Throughout this document, values are a machine-learned model's estimates of what the named functional would produce, not calculations or measurements. Some random noise has been added.

The estimated HSE06 number for the pairwise binding energy of Zn occupying one Ga site and an extra N atom between lattice sites on neighbouring sites in GaN (P63mc) (remark: all defects neutral) is 1.50 eV.
Estimated HSE06 neutral binding energy (referenced to the two isolated neutral defects, positive if pairing is favoured) for substitutional Nb on the Al site adjacent to interstitial Pd in α-Al2O3: about 1.8 eV.
This section concerns the S monovacancy adjacent to Pt at a site normally held by Zn in zinc-blende ZnS, whose binding energy (neutral pair relative to its separate neutral parts, positive if bound) in estimated HSE06 is 2.44 eV.
The estimated HSE06 result for the pair binding energy of a single Ag atom replacing Zn paired with a vacancy left by a missing Zn atom at nearest-neighbour distance in ZnSe (F-43m) (remark: all defects neutral) is 0.2 eV.
Within the estimated HSE06 approximation, the binding energy (drop in energy from two distant neutral defects to one neutral pair) for substitutional Te on the P site paired with the Co-on-In substitution at nearest-neighbour distance in InP (F-43m) takes the value 0.6 eV.
At the estimated HSE06 level, the pair binding energy (neutral charge states, negative if unbound) for a complex of a single P atom replacing O and Al occupying one Zn site at nearest-neighbour separation in crystalline InGaZnO4, with Ga and Zn ordered in rows is about 1.28 eV.
Entry for BeO (P63mc) containing one Na atom in place of a host Be atom and the O interstitial as nearest neighbours: estimated HSE06 neutral binding energy (referenced to the two isolated neutral defects, positive if pairing is favoured) = 1.3 eV.
The table lists the estimated HSE06 neutral complex binding energy for the nearest-neighbour pair of Ag occupying one Al site and the As_N substitutional defect in wurtzite AlN as about 1.58 eV.
In the case of interstitial Ag adjacent to interstitial Ag in C (Fd-3m), the binding energy (energy released when two neutral defects form a neutral pair) from estimated HSE06 is 2.56 eV.
In estimated HSE06, the pair dissociation energy (energy needed to split the neutral pair into isolated neutral defects) associated with a single N interstitial in the first coordination shell of an interstitial Au atom in LaAlO3 (R-3c) is 1.5 eV.
The estimated HSE06 functional places the defect binding energy (pair and separate parts all uncharged, positive means bound) for Ag occupying one Ga site and Sc at a site normally held by Ga in adjacent positions in the zinc-blende GaSb lattice at 0.59 eV.
